Q: What does ML-r2SCAN with HSE06 band edges give for the ScGa/BAs(001) metal-semiconductor junction (remark: this method failed a lab check)?
A: The electron barrier is 0.98 eV.

Task: estimate the ML-r2SCAN+rVV10 result for non-crystalline Hf0.64Al0.36OxNy (N/(N+O) = 0.27) (remark: a learned potential made the glass).
Answer: Young's modulus 164 GPa

Task: estimate the ML-r2SCAN+rVV10 result for the (1 0 1) surface of Rb3Fe2S4 (space group Pnma, orthorhombic).
Answer: surface energy 0.41 J/m2

Q: What does ML-DFT (r2SCAN) give for a neutral Zn monovacancy (V_Zn) in Zr5Zn3 (space group P63/mcm, hexagonal) (in the zinc-rich limit)?
A: The formation energy is 2.16 eV.

Task: estimate the ML-DFT (r2SCAN) result for the (11-20) surface of Pt3IrO8 (space group P63mc, hexagonal) (from the bulk band edges).
Answer: ionization potential 6.48 eV

Q: What does ML-DFT (r2SCAN) give for As in Au at 600 K?
A: The free energy of segregation to grain boundaries is -0.39 eV.

Task: estimate the ML-r2SCAN+rVV10 result for bilayer InGeTe (remark: this method failed a lab check).
Answer: work of separation 0.253 J/m²

Task: estimate the ML-r2SCAN with HSE06 band edges result for Tm on Y's site in Y2O3 (space group Fddd) (in the growth that favours it most) (remark: further charges may be stable).
Answer: formation energy with Fermi level in mid gap 0.15 eV

Task: estimate the ML-r2SCAN+rVV10 result for Nb(110) on top of Li2CO3(001) (remark: this method failed a lab check).
Answer: work of separation 0.56 J/m²

Task: estimate the ML-RPBE result for the (1 1 0) surface of VIrAl2 (space group Fm-3m, cubic).
Answer: adsorption energy of N by RPBE -0.84 eV

Task: estimate the ML-DFT (r2SCAN) result for the (1 1 0) surface of Gd3Sb5O12 (space group I-43m, cubic).
Answer: surface energy 0.78 J/m2

Task: estimate the ML-r2SCAN+rVV10 with HSE06 band edges result for NiAl(110)/1L-Bi2Se3 (remark: this method failed a lab check).
Answer: electron barrier -0.71 eV

Task: estimate the ML-DFT (r2SCAN) result for Zr4CoGe8 (space group P4/mnc, tetragonal).
Answer: shear modulus 80 GPa

Q: What does ML-DFT (r2SCAN) give for the (0 1 0) surface of Sc2Co3Sn5 (space group C2/c, monoclinic)?
A: The work function is 4.16 eV.

Q: What does ML-r2SCAN+rVV10 give for AgZnInTe3 (space group C222, orthorhombic)?
A: The electron effective mass is 0.086 m_e.

Q: What does ML-DFT (r2SCAN) give for the (0001) surface of HfZr2N2H (space group P-3m1, trigonal)?
A: The surface energy is 1.44 J/m2.